Surrogate-model predictions

With ML-estimated r2SCAN+rVV10, we obtain for Os(0001) on MoO2(−101) (tugarinovite structure) (remark: this method has passed no lab check, and failed one on pairs that react) an ideal work of separation of 1.58 J m-2.
With ML-estimated r2SCAN+rVV10, we obtain for a Cu (001)/orthorhombic perovskite-type LaScO3 (001) stack (remark: this method failed a lab check: a work of adhesion's change between two substrates) an ideal work of separation of 1.25 J m-2.
With ML-estimated r2SCAN+rVV10, we obtain for a film of BaTe3 (100) (P-421m) on SrF2 (110) (Fm-3m) an ideal work of separation of 0.22 J m-2.
Calculations on a film of Ba3P4 (010) (Fdd2) on K2S3 (110) (Cmc21) with ML-estimated r2SCAN+rVV10 yield an ideal work of separation of 0.62 J m-2.
With ML-estimated r2SCAN+rVV10, we obtain for a film of ThOS (001) (P4/nmm) on TiO2 (112) (I41/amd) an ideal work of separation of 1.25 J m-2.
With ML-estimated r2SCAN+rVV10, we obtain for a film of Ti2GaN (0001) (P63/mmc) on Ta2AlC (0001) (P63/mmc) an ideal work of separation of 5.97 J m-2.
With ML-estimated r2SCAN+rVV10, we obtain for Cmcm ZrTe5(010) on P-3m1 HfTe2(0001) an ideal work of separation of 0.23 J m-2.
With ML-estimated r2SCAN+rVV10, we obtain for a film of ZrTe2 (0001) (P-3m1) on NiS (02-21) (R3m) an ideal work of separation of 0.46 J m-2.